# Learned estimates of DFT results for possibly hypothetical materials

- MoWC2 (R-3m), (10-14) surface: an ML model of the study of adsorption in HSE06 (starting from r2SCAN+rVV10's structures) E_ads of CO (HSE06) -1.28 eV
- (1 0 0)-oriented Ta2O5 surface (Cmmm): an ML model of the study of adsorption in HSE06 (starting from r2SCAN's structures) E_ads of CO (HSE06) -0.47 eV
- (1 1 1)-oriented MgSc2Se4 surface (Fd-3m): ML-RPBE oxygen adsorption energy calculated with the RPBE functional 0.27 eV
- (1 0 5)-oriented TiAl2Ge surface (I4/mmm): ML-r2SCAN meta-GGA E_ad of H using r²SCAN -0.26 eV
- MnPt2Cu5 (Pbam), (201) surface: ML-RPBE hydrogen adsorption energy calculated with the RPBE functional -0.33 eV
- (0 1 1)-oriented Y2Au8Ga surface (Immm): ML-BEEF-vdW, on RPBE's structures BEEF-vdW-computed energy of adsorption for OH -0.81 eV
- HfZr2Ru4Sb4 (I-42m), (101) surface: ML-BEEF-vdW, on RPBE's structures BEEF-vdW-computed energy of adsorption for CH3 0.21 eV
- (1 0 2)-oriented YCuSb2 surface (P4/nmm): ML-RPBE hydrogen adsorption energy calculated with the RPBE functional -0.03 eV
- (01-12)-oriented SrTaN2 surface (R-3m): ML-r2SCAN meta-GGA DFT-r2SCAN CO adsorption energy -1.34 eV
- (1 1 0)-oriented ordered Ba0.5Sr0.5La surface (Pm-3m): ML-r2SCAN meta-GGA E_ad of F using r²SCAN -3.15 eV
- (1 3 0)-oriented La2Pd3Ga2 surface (Cmcm): ML-r2SCAN meta-GGA E_ad of S using r²SCAN -2.71 eV
- (10-13)-oriented Sr3C3Te surface (P-6m2): ML-r2SCAN meta-GGA E_ad of H using r²SCAN -0.24 eV
- (10-19)-oriented LaZnAl surface (P63mc): ML-RPBE sulfur adsorption energy calculated with the RPBE functional -2.80 eV
- LuPdSi (Pnma), (101) surface: an ML model of the study of adsorption in HSE06 (starting from r2SCAN+rVV10's structures) E_ads of CO (HSE06) -1.39 eV
- (0001)-oriented Mg2Al2N surface (P-3m1): an ML model of the study of adsorption in HSE06+D4 (starting from r2SCAN's structures) HSE06-D4 E_ad of O -1.86 eV
- (1 0 0)-oriented Cu2Sb surface (Pnma): ML-RPBE hydrogen adsorption energy calculated with the RPBE functional 0.20 eV